Approximate values: calculated results with some random noise added.

Note on orthorhombic SiSe₂(100) with a rhombohedral Sb(0001) overlayer (remark: this method failed a lab check: a barrier's change between two metals on one substrate): hole barrier with approximate r2SCAN+rVV10 with HSE06 band edges is 3.0 eV.
The approximate r2SCAN with HSE06 band edges result for the hole barrier of Er3Si5 on ZnTe(001) (remark: this method failed a lab check: a barrier's change between two contacts on one III–V crystal; this method failed a lab check: a barrier's change between two nitrides or other such compounds on Si or Ge; 4f levels left out) is about 0.94 eV.
Turning to NbGe2 on AlAs(001) (remark: this method failed a lab check: a barrier's change between two contacts on one III–V crystal; this method failed a lab check: a barrier's change between two nitrides or other such compounds on Si or Ge), the approximate r2SCAN with HSE06 band edges hole barrier amounts to 1.2 eV.
The approximate r2SCAN with HSE06 band edges number for the hole barrier of the ScIn₃/ZnO(0001) interface (remark: this method failed its lab check) is about 2.8 eV.
The approximate r2SCAN with HSE06 band edges functional places the hole barrier for crystalline Ta₃YN₄ in contact with a-Al₂O₃ (remark: a learned potential made the glass; doubtful) at 5.04 eV.
The short answer is that the approximate r2SCAN+rVV10 with HSE06 band edges hole barrier for a TaC(100) contact to monolayer MoTe₂ (remark: this method failed a lab check: a barrier's change between two contacts, against spectra) is 0.63 eV.
Estimated hole barrier for trigonal TiS₂(0001) with an orthorhombic FeAl₃Si₂(100) overlayer (remark: this method failed a lab check: a barrier's change between two metals on one substrate) (approximate r2SCAN+rVV10 with HSE06 band edges): 0.0 eV.
